Calculated results with some random noise added

At the approximate HSE06 level, Li in place of one Al atom next to Mg on the Al site in wurtzite AlN (P63mc) shows a defect-pair binding energy for Li_Al(0) + Mg_Al(0) → Li_Al–Mg_Al(0) of 0.43 eV.